These calculated values have been blurred a little, so none is exact.

Q: What is the approximate HSE06 + spin-orbit coupling ΔE$_{seg}$ (bulk reference) for substitutional Al on Si site 4 (1 Ti and 4 Si neighbors) in layer 3 of the a-Ti$_{0.50}$Si$_{0.50}$/Si interface (sample 1)? A: about -1.75 eV.
Next is substitutional Sn on Si site 2 (2 Mo and 3 Si neighbors) in layer 1 of the a-Mo$_{0.33}$Si$_{0.67}$/Si interface (sample 1), where approximate HSE06 + spin-orbit coupling puts the ΔE$_{seg}$ (bulk reference) at about -0.9 eV.
The approximate r2SCAN (VASP, relaxed) number for the ΔE$_{seg}$ (bulk reference) of substitutional Sn on Si site 3 (4 Ti and 2 Si neighbors) in layer 1 of the a-Ti$_{0.50}$Si$_{0.50}$/Si interface (sample 7) is about -0.36 eV.
According to approximate r2SCAN (VASP, relaxed), the ΔE$_{seg}$ (bulk reference) for S substituting for Ge in plane 2 (site 3, 1 Ge and 3 Si neighbors) at the a-Ti$_{0.33}$(Si,Ge)0.67/Si$_{0.5}$Ge$_{0.5}$ interface, sample 1 equals about -0.90 eV.
If approximate r2SCAN (VASP, relaxed) is used for Si-site Sb at the junction of amorphous Ni$_{0.50}$(Si,Ge)0.50 with Si$_{0.5}$Ge$_{0.5}$ (sample no. 4, layer 5, site no. 2, local environment: 3 Ge, 1 Si), the resulting ΔE$_{seg}$ (bulk reference) is -0.55 eV.
For Ga for Ge in the film (site 24, with 7 Ti as neighbours) at a contact of amorphous Ti0.50(Si,Ge)0.50 on Si0.5Ge0.5, wide sample 6, we find the approximate r2SCAN (VASP, relaxed) ΔE$_{seg}$ (bulk reference) to be about -0.14 eV.
With approximate r2SCAN (Ansatz, unrelaxed), the ΔE$_{seg}$ (bulk reference) for the boron dopant replacing silicon at site 1 of atomic plane 3 (coordinated by 4 Si) at the interface between silicon and amorphous Ti$_{0.50}$Si$_{0.50}$, sample 26 is -1.3 eV.
The table lists the approximate r2SCAN (VASP, relaxed) ΔE$_{seg}$ (bulk reference) for Si-site P at the junction of amorphous Ti$_{0.50}$(Si,Ge)0.50 with Si$_{0.5}$Ge$_{0.5}$ (sample no. 15, layer 2, site no. 1, local environment: 2 Ge, 2 Si) as -0.99 eV.
The ΔE$_{seg}$ (bulk reference) that approximate r2SCAN (VASP, relaxed, k points: 4) assigns to Si-site C at the junction of amorphous Ti$_{0.62}$(Si,Ge)0.38 with Si$_{0.5}$Ge$_{0.5}$ (sample no. 1, layer 4, site no. 1, local environment: 2 Ge, 2 Si) is 0.1 eV.
In the case of interstitial As in the amorphous film of an a-Ti$_{0.62}$(Si,Ge)0.38/Si$_{0.5}$Ge$_{0.5}$ contact (site 1, 4 Ti, 2 Ge and 1 Si neighbors, sample 4), the ΔE$_{seg}$ (bulk reference) from approximate HSE06 + spin-orbit coupling is -1.03 eV.
Entry for Sb substituting for Si on the film side of the interface between Si and amorphous Ti$_{0.50}$Si$_{0.50}$ (sample 10, site 1, coordinated by 1 Ti and 3 Si): approximate HSE06 + spin-orbit coupling ΔE$_{seg}$ (bulk reference) = -0.76 eV.
Approximate r2SCAN (VASP, relaxed) puts the ΔE$_{seg}$ (bulk reference) for a substitutional arsenic dopant at the amorphous-Ti$_{0.50}$Si$_{0.50}$-on-Si contact (wide sample 1, atomic layer 1, Si site 4, neighbouring atoms: 3 Ti and 3 Si) at -0.5 eV.
